Properties predicted by machine learning for possibly hypothetical materials.

Task: estimate the ML-r²SCAN+rVV10 result for HgBi2 (space group I4/mmm, no. 139).
Answer: interband ε2 (1.25 eV) 27.8

Q: What does ML-r2SCAN give for Mg5AlPb2 (space group I4/mcm)?
A: The interband ε2 (1.25 eV) is 47.3.

Q: What does ML-r2SCAN give for Pd9Si2Sb (space group P4/mmm, no. 123)?
A: The interband ε2 (1.25 eV) is 42.0.

Task: estimate the ML-r2SCAN result for Ca2RhPd3As4 (space group P-4m2).
Answer: interband ε2 (1.25 eV) 25.7

Q: What does ML-r2SCAN give for Sr3CO2 (space group P-3m1, no. 164)?
A: The interband ε2 (1.25 eV) is 4.31.

Q: What does ML-r2SCAN give for ZnRh12W2 (space group P6_3/mmc, no. 194)?
A: The interband ε2 (1.25 eV) is 57.3.

Task: estimate the ML-r2SCAN result for La6Ti4In3Ag2 (space group Pmn2_1, no. 31).
Answer: interband ε2 (1.25 eV) 34.3

Q: What does ML-r2SCAN give for Ca2InAgGa (space group P21/m)?
A: The interband ε2 (1.25 eV) is 29.8.

Q: What does ML-r2SCAN give for Mg2Rh5InB2 (space group P4/mbm)?
A: The interband ε2 (1.25 eV) is 19.6.

Task: estimate the ML-r2SCAN result for La2ScIrGa (space group P4/nmm).
Answer: interband ε2 (1.25 eV) 24.9

Q: What does ML-r2SCAN give for CrPd3Pt12 (space group P4/mmm)?
A: The interband ε2 (1.25 eV) is 38.9.

Task: estimate the ML-r2SCAN result for NbNi6 (space group Cmcm, no. 63).
Answer: interband ε2 (1.25 eV) 50.2

Task: estimate the ML-r2SCAN result for Ba8Zr2Ga8Ag3 (space group Fd-3m).
Answer: interband ε2 (1.25 eV) 28.1

Task: estimate the ML-r2SCAN result for MgAg2ZnGa (space group P3m1, no. 156).
Answer: interband ε2 (1.25 eV) 10.8

Q: What does ML-r2SCAN give for Y5Zr3Ag9Bi3 (space group Imm2, no. 44)?
A: The interband ε2 (1.25 eV) is 24.1.

Task: estimate the ML-r2SCAN result for TiIrY (space group Cm, no. 8).
Answer: interband ε2 (1.25 eV) 26.2

Q: What does ML-r2SCAN give for Co2NiPt (space group Pmma, no. 51)?
A: The interband ε2 (1.25 eV) is 37.4.

Q: What does ML-r2SCAN give for LiAl2S4 (space group Fd-3m, no. 227)?
A: The interband ε2 (1.25 eV) is 1.53.

Q: What does ML-r2SCAN give for MnLa2Sn (space group P63/mmc)?
A: The interband ε2 (1.25 eV) is 24.3.

Task: estimate the ML-r2SCAN result for DyY3ZrCo2Ni12 (space group I4/mmm, no. 139).
Answer: interband ε2 (1.25 eV) 39.7

Task: estimate the ML-r2SCAN result for La5Pd4Zn (space group P4/mmm, no. 123).
Answer: interband ε2 (1.25 eV) 14.5

Q: What does ML-r²SCAN+rVV10 give for Ca3InSn3 (space group P-1, no. 2)?
A: The interband ε2 (1.25 eV) is 21.2.

Q: What does ML-r2SCAN give for TiNi2In (space group P4/mmm, no. 123)?
A: The interband ε2 (1.25 eV) is 24.3.

Task: estimate the ML-r2SCAN result for Cu4Sb8Pd3Pt9 (space group Pnma, no. 62).
Answer: interband ε2 (1.25 eV) 35.9